Provenance: each value below was estimated by a machine-learned model emulating the named method, and none was calculated or measured. Some random noise has been added.

What does ML-DFT-HSE06 give for the binding energy (positive means attraction) for neutral defects of a Mo interstitial neighboring a monovacancy in α-Ge? 3.1 eV.
The ML-DFT-HSE06 result for the binding energy (positive if they attract) (between neutral defects) of the Ta-Cr pair (Ta_i–Cr_Si) in elemental silicon is about 2.6 eV.
If ML-DFT-HSE06 is used for Si containing the Ta_i defect attached to the dopant-decorated vacancy S3V (remark: all defects neutral), the resulting interstitial-to-cluster binding energy is about 1.89 eV.
Our ML-DFT-HSE06 estimate of the interstitial-to-cluster binding energy for an interstitial Fe atom attached to a vacancy with three Be on neighbouring lattice sites in silicon-I (remark: all defects neutral) is 2.3 eV.
ML-DFT-HSE06 | vanadium incorporated on the Si sublattice complexed with Na in an interstitial position in zincblende Si0.5Ge0.5 (F-43m, ordered mixed crystal) | binding energy of the complex (positive means attraction) for neutral defects | about 0.75 eV
ML-DFT-HSE06 | a complex of the Sc interstitial and the F interstitial in diamond cubic elemental silicon | binding energy Eb (neutral pair from neutral constituents, energy cost of separating the pair) | 1.5 eV
Evaluating the capture energy (drop in energy on adding one neutral interstitial to the neutral cluster) for interstitial Pt held at the dopant-decorated vacancy As4V in diamond-cubic Ge with ML-DFT-HSE06 gives 2.4 eV.
ML-DFT-HSE06 complex binding energy (energy released on pairing) for neutral pair from neutral constituents for interstitial Co adjacent to interstitial W in Si: 1.1 eV.
Going by ML-DFT-HSE06, the pairing energy for neutral pair from neutral constituents (positive means attraction) for the (S_i–Cr_Si) defect complex in Si (silicon) should be 1.15 eV.
If ML-DFT-HSE06 is used for W at an interstitial site paired with Cu at an interstitial site (W(i)–Cu(i)) in α-germanium, the resulting binding energy (energy released on pairing) for neutral defects is 0.61 eV.
Within the ML-DFT-HSE06 approximation, the incremental binding energy (separate cluster and interstitial minus the combined complex, all neutral) for diamond cubic Si (Fd-3m) containing the N interstitial attached to a cluster of three Zn substituted next to a vacancy takes the value 3.39 eV.
